{"formula": "Rb2KFeH6", "sg": "#225", "xc": "ML-DFT-r2SCAN", "non-SOC r2SCAN band gap [eV]": 1.12}
{"formula": "Bi7V24SbO72", "sg": "#5", "xc": "ML-DFT-r2SCAN", "non-SOC r2SCAN band gap [eV]": 2.26}
{"formula": "Cs2YAgBr6", "sg": "#225", "xc": "ML-DFT-r2SCAN", "non-SOC r2SCAN band gap [eV]": 3.92}
{"formula": "CeSbS3", "sg": "#160", "xc": "ML-DFT-r2SCAN", "non-SOC r2SCAN band gap [eV]": 0.50}